* Ca3Sn2O7 (space group I4/mmm): ML-r²SCAN ε(0) 32.2
* ReVF6 (space group R-3): ML-r2SCAN+U and HSE06 ε(0) 4.84
* CeSnPt2O8 (space group P63): ML-r²SCAN ε(0) 17.1
* GaGePSe (space group P3m1): ML-r2SCAN and r2SCAN+rVV10 ε(0) 10.0